Note: every value here is a machine-learned estimate of the named method's result; none was calculated or measured. Some random noise has been added.

ML-predicted HSE06 puts the neutral binding energy (referenced to the two isolated neutral defects, positive if pairing is favoured) for interstitial Cu in the first coordination shell of the Zn interstitial in Y2O3 (Ia-3) at 1.2 eV.
In the ML-predicted HSE06 description of the Au-on-Ca substitution and C on the Ca sublattice in adjacent positions in the CaF2 (Fm-3m) lattice, the neutral-pair binding energy is about 5.8 eV.
Entry for a pair of adjacent defects in rock-salt MgO comprising the La_Mg substitutional defect and an extra Au atom between lattice sites (remark: all defects neutral): ML-predicted HSE06 defect-defect binding energy = about 5.0 eV.
The ML-predicted HSE06 value of the binding energy (drop in energy from two distant neutral defects to one neutral pair) for the nearest-neighbour configuration of Bi occupying one Se site and N on the Se sublattice in WSe2 (P63/mmc) is 0.81 eV.
Entry for a defect pair in AlAs (F-43m) with an extra H atom between lattice sites next to Bi on the Al sublattice: ML-predicted HSE06 pair binding strength (energy by which the neutral pair lies below its separate neutral constituents) = 1.2 eV.
At the ML-predicted HSE06 level, the defect-pair binding energy (all species neutral, positive for attraction) for substitutional Si on the O site as a nearest neighbour of a single In atom replacing Hf in HfO2 (P21/c) is 2.0 eV.
The ML-predicted HSE06 number for the neutral-state binding energy of the first-neighbour pair formed by the Zn_W substitutional defect and an added Al atom on top of the layer in monolayer WS2 is 3.29 eV.
The predicted pair binding energy (neutral charge states, negative if unbound) for one Bi atom in place of a host N atom next to the Ta-on-B substitution in BN (F-43m), using ML-predicted HSE06, is about -1.3 eV.
The ML-predicted HSE06 value of the pair stabilization energy (energy saved by combining two neutral defects into a neutral complex) for the Zn_i defect paired with the Sc_i defect at nearest-neighbour distance in zinc-blende InP is about 0.3 eV.
In the case of W substituting for Al as a nearest neighbour of a single Ti interstitial in rhombohedral LaAlO3, the pair binding strength (energy by which the neutral pair lies below its separate neutral constituents) from ML-predicted HSE06 is 1.6 eV.
ML-predicted HSE06 predicts the defect-pair binding energy for an extra Mn atom on the monolayer immediately neighbouring Ge at a site normally held by Te in monolayer MoTe2 (remark: all defects neutral) to be about 1.56 eV.
ML-predicted HSE06 | substitutional Cu on the Zn site as a nearest neighbour of one Zr atom in an interstitial position in zinc-blende ZnS | binding energy (energy released when two neutral defects form a neutral pair) | 3.93 eV
For the pair binding energy for the nearest-neighbour pair of the B_W substitutional defect and Pd at an interstitial site in WS2 (P63/mmc) (remark: all defects neutral), the ML-predicted HSE06 value is 2.18 eV.
Q: What is the ML-predicted HSE06 binding energy (neutral pair relative to its separate neutral parts, positive if bound) for the 1NN complex of one Cr atom in an interstitial position with one Si atom in place of a host O atom in fluorite CeO2? A: about 1.27 eV.
Modelling C at a site normally held by Se and interstitial B on neighbouring sites in ZnSe (F-43m) with ML-predicted HSE06, one finds that the pair stabilization energy (energy saved by combining two neutral defects into a neutral complex) is about 4.7 eV.
ML-predicted HSE06 binding energy for a pair of adjacent defects in ZrSiO4 (I41/amd) comprising one C atom in an interstitial position and a single vanadium atom replacing Si (remark: all defects neutral): 3.9 eV.
For a system consisting of monolayer MoS2 with the Mn-on-Mo substitution sitting right next to C at a site normally held by S (remark: all defects neutral), the ML-predicted HSE06 pairwise binding energy is 1.7 eV.
If you need the pairwise binding energy for the Bi-on-O substitution as a nearest neighbour of an interstitial Zr atom in hexagonal La2O3 (remark: all defects neutral), ML-predicted HSE06 gives 3.2 eV.
